Crystal  Space group  Theory  Static ε$_{r}$
BaMg$_{15}$C$_{8}$  F$\bar{4}$3m, #216  ML-r²SCAN  30.0
LiAcOI$_{2}$  P4/nmm, #129  ML-PBEsol+U  11.6
InSiTe$_{3}$AsS  P1, #1  ML-r²SCAN+rVV10 and PBEsol+U  20.0
MoSb2O6  P4/n  ML-r²SCAN  22.0
KNaNdNbO$_{5}$  P4/nmm, #129  ML-r²SCAN  12.7
Ca2Si2As3P  P63mc  ML-r²SCANh  14.8
orthorhombic SrLuGaB₂O₇  Cmm2, no. 35  ML-r²SCAN  11.4
PbHg$_{3}$F$_{8}$  Pm$\bar{3}$m, #221  ML-r²SCAN and HSE06  17.3